These calculated values have been blurred a little, so none is exact.

Within the approximate DFT-r2SCAN approximation, the segregation energy (from the interior of Ge) for S substituting for Ge at the interface between GaAs and the Ge(001) substrate (0.78×10¹⁴ cm⁻²) takes the value about -0.7 eV.
Based on approximate DFT-HSE06, the segregation energy (from the interior of Si) for substitutional Ga on Ge or Si sites at the Si0.75Ge0.25/Si(110) interface (1.19×10¹⁴ cm⁻²) (remark: the alloy is an ordered stand-in) is estimated at about -0.10 eV.
Using approximate DFT-HSE06, we find that the segregation energy (from the interior of Si) for Te in place of Ge or Si at the interface of Si0.5Ge0.5 on Si(110) (1.19×10¹⁴ per cm²) (remark: the alloy is an ordered stand-in) is -0.12 eV.
System: interstitial H at the Si0.5Ge0.5/Ge(001) interface (0.78×10¹⁴ cm⁻²) (remark: the alloy is an ordered stand-in); functional: approximate DFT-r2SCAN; segregation energy (from the interior of Si0.5Ge0.5): about 0.10 eV.
When substitutional Sb on Ge or Si sites at the Si0.5Ge0.5/Si(111) interface (1.95×10¹⁴ cm⁻²) (remark: the alloy is an ordered stand-in) is treated with approximate DFT-HSE06, the segregation energy (from the interior of Si) is 0.0 eV.
For reference, the approximate DFT-HSE06 segregation energy (from the interior of AlN) for Bi incorporated on the N sublattice at the AlN-on-GaN(0001) interface (2.85×10¹⁴ cm⁻²) is about -1.85 eV.
Approximate DFT-r2SCAN puts the segregation energy (from the interior of In0.25Ga0.75As) for Se incorporated on the As sublattice at the In0.25Ga0.75As-on-GaAs(001) interface (0.78×10¹⁴ cm⁻²) at 0.07 eV.
The short answer is that the approximate DFT-HSE06 segregation energy (from the interior of Ge) for Mg in place of Ge at the interface of GaAs on Ge(110) (1.46×10¹⁴ per cm²) is -0.47 eV.
